Values estimated by a neural network for real and hypothetical materials (not simulated directly).

formula & symmetry & system & method & remark & result \\
\hline
WLa$_2$BaO$_7$ & P$\bar{1}$ & - & ML-r2SCAN & - & energy of formation -3.26 eV per atom \\
MoB2S4 & P63/mmc & - & ML-r²SCAN+rVV10 & - & shear modulus 41.2 GPa \\
Hg$_2$GeS$_4$ & I$\bar{4}$2m & - & ML-r2SCAN & - & electronic permittivity by r2SCAN 6.71 \\
junction between gallium arsenide and Zn$_{0.6875}$Cd$_{0.3125}$S on GaAs(001) & - & - & ML-HSE06 + SOC & this method failed a lab check & hole barrier from the first layer into the second 1.41 eV \\
C$_6$H$_{15}$Cu$_6$NS$_5$ & P$\bar{1}$ & - & ML-r²SCAN+rVV10 & - & mean electron mass 1.37 electron masses \\
tetragonal copper aluminum disulfide (103) on top of hexagonal molybdenum ditelluride (0001) & - & - & ML-r²SCAN+rVV10 & this method failed a lab check & work of separation 0.25 J/m² \\
Li2HoYTe4 & P3m1 & - & ML-r²SCAN+rVV10 & - & shear modulus 16.8 GPa \\
ε-GaSe(0001)/ferroelectric orthorhombic zirconia(100) stack & - & - & ML-r²SCAN+rVV10 with HSE06 band edges & - & valence offset (film less substrate) 2.77 eV \\
MgZn3TeS3 & Pmn21 & - & ML-r²SCAN+rVV10 & - & mean electron mass 0.206 electron masses \\
tantalum digermanide on InAlP$_2$(001) & - & - & ML-r²SCAN with HSE06 band edges & this method failed a lab check & electron barrier 1.12 eV \\
orthorhombic scandium molybdate & - & H$_{\mathrm{i}}$ & an ML model of the study of a defect (r²SCAN, against HSE06's band edges) & further charges may be stable & defect's formation energy in mid-gap, under the growth that favours it 0.04 eV \\
Pd$_2$LiP (1 1 0) & Fm$\bar{3}$m & - & ML-r2SCAN & - & work function 4.12 eV \\
hafnium silicate/IrY interface, with 7 O/nm² at the interface & - & - & ML-r2SCAN & a learned potential made the glass; this method failed a lab check & effective work function 4.01 eV \\
cubic SiGe(110)/tetragonal InGaP$_2$(112) [zincblende (110)] stack & - & - & ML-r²SCAN+rVV10 with HSE06 band edges & - & valence offset (film less substrate) 0.64 eV \\
SrHo$_3$Al$_3$P$_2$Rh & Pm & - & ML-r2SCAN & - & plasma frequency 2.83 eV \\
Sr$_2$NaIO$_6$ (1 1 0) & Cmc2$_1$ & from the bulk band edges & ML-HSE06 & - & ionization potential 5.85 eV \\
tungsten disulfide (WS$_2$) & R3m & Re$_{\mathrm{W}}$ & ML-r²SCAN+rVV10 with HSE06 band edges & further charges may be stable & transition level above valence band (0/-1) 1.43 eV \\
MgHgCd2S4 & I-42m & In on Cd's site & ML-r²SCAN+rVV10 with HSE06 band edges & further charges may be stable & transition level above valence band (+1/0) 2.19 eV \\
Al$_2$CuLiTe$_4$ & I$\bar{4}$2m & - & ML-r²SCAN and r²SCAN+rVV10 & - & static permittivity 8.9 \\
junction between AlAs$_{0.4375}$Sb$_{0.5625}$ and MgSe$_{0.75}$Te$_{0.25}$ on InP(110) & - & - & ML-HSE06 + SOC & this method failed a lab check & electron barrier from the first layer into the second -0.01 eV \\
In$_3$NaF$_6$ (1 1 0) & Fm$\bar{3}$m & - & ML-r²SCAN+rVV10 & - & surface energy 0.33 J/m² \\
VRhTe$_2$ (1 0 0) & P2$_1$/m & - & ML-r²SCAN+rVV10 & - & work function 4.70 eV \\
MgPb$_2$TeO$_6$ (0 0 1) & Pnma & from the bulk band edges & ML-r2SCAN & - & ionization potential 5.67 eV \\
cubic potassium chloride (100)/rhombohedral calcium cyanamide (01$\bar{1}$2) stack & - & - & ML-r²SCAN+rVV10 with HSE06 band edges & - & valence offset (film less substrate) -2.23 eV \\